Estimates from a network trained on simulations for possibly hypothetical materials.

With ML-r²SCAN+rVV10, we obtain for amorphous Ni89O11 oxide (remark: a learned potential made the glass) a bond length (mean) of 2.05 Å.